formula  functional  interfacial energy per unit area (γ_int) [J/m^2]
IrGa–Si(110) interface, with segregated P  ML-DFT (r2SCAN)  -0.15
Pd₂Ga–GaAs(001) interface  ML-DFT (r2SCAN)  0.94